Surrogate-model predictions for known or invented materials (not first-principles results).

ML-r2SCAN with HSE06 band edges run on SbO(AsO₄) (space group P2₁2₁2₁), carbon-on-arsenic substitution (remark: further charges may be stable) finished: transition level ε(0/-) measured from the VBM = 1.84 eV
ML-HSE run on ScCrN3 (space group P21/m), interstitial N (remark: further charges may be stable) finished: transition level ε(0/-) measured from the VBM = 1.50 eV
ML-r2SCAN+rVV10 with HSE06 band edges run on GaAlSb2 (space group I-42d), Ag on Al's site (remark: further charges may be stable) finished: transition level ε(0/-) measured from the VBM = 0.06 eV
ML-HSE run on BiRhS (bismuth rhodium sulfide) (space group P2₁3), nitrogen-on-sulfur substitution (remark: further charges may be stable) finished: transition level ε(0/-) measured from the VBM = 0.51 eV